ML-r²SCAN predicts that 4H-SiC(000-1) contacted by RuO2 has an areal energy density of the interface of -3.48 J m⁻². ML-r²SCAN predicts that ScRh3 on GaN(10-10) has an areal energy density of the interface of 0.85 J m⁻². ML-r²SCAN gives Hf2Cu on Si(001), with segregated In an areal energy density of the interface of 0.17 J m⁻². ML-r²SCAN gives BeTe(001) contacted by Ti3Pt5 an areal energy density of the interface of 1.11 J m⁻². ML-r²SCAN gives diamond(001) contacted by Er5Ga3 an areal energy density of the interface of 3.10 J m⁻². ML-r²SCAN gives Y on InP(110) an areal energy density of the interface of -3.91 J m⁻². ML-r²SCAN predicts that c-BN(110) contacted by NiB has an areal energy density of the interface of 3.70 J m⁻². ML-r²SCAN gives ZnO(0001) contacted by Ni3B an areal energy density of the interface of 1.80 J m⁻². ML-r²SCAN gives Si(110) contacted by TaAl3 an areal energy density of the interface of 1.19 J m⁻². ML-r²SCAN gives Ge(110) contacted by Hf2Pd an areal energy density of the interface of 0.26 J m⁻². ML-r²SCAN predicts that GaN(000-1) contacted by SrGe has an areal energy density of the interface of 1.18 J m⁻². ML-r²SCAN gives CdZnTe2(001) contacted by WC an areal energy density of the interface of 2.66 J m⁻². ML-r²SCAN predicts that diamond(001) contacted by Zr5Si3 has an areal energy density of the interface of 3.67 J m⁻². ML-r²SCAN predicts that 6H-SiC(0001) contacted by WB has an areal energy density of the interface of 2.39 J m⁻². ML-r²SCAN gives 4H-SiC(000-1) contacted by YNi an areal energy density of the interface of 1.01 J m⁻². ML-r²SCAN predicts that InP(001) contacted by ZrAg has an areal energy density of the interface of -1.11 J m⁻². ML-r²SCAN gives AlGaSb2(001) contacted by α-FeSi2 an areal energy density of the interface of 1.67 J m⁻². ML-r²SCAN gives diamond(001) contacted by Pd2Si an areal energy density of the interface of 4.61 J m⁻². ML-r²SCAN gives InAlAs2(001) contacted by ZrNi2Ga an areal energy density of the interface of 0.30 J m⁻². ML-r²SCAN gives BAs(110) contacted by RuO2 an areal energy density of the interface of -2.44 J m⁻². ML-r²SCAN gives InGaP2(001) contacted by Lu3Si5 an areal energy density of the interface of -0.12 J m⁻². ML-r²SCAN gives ZnTe(110) contacted by NbN an areal energy density of the interface of 0.59 J m⁻². ML-r²SCAN gives Cd2SeTe(001) contacted by NbPt2 an areal energy density of the interface of 1.19 J m⁻². ML-r²SCAN gives Si(001) contacted by BaGe6 an areal energy density of the interface of 0.24 J m⁻².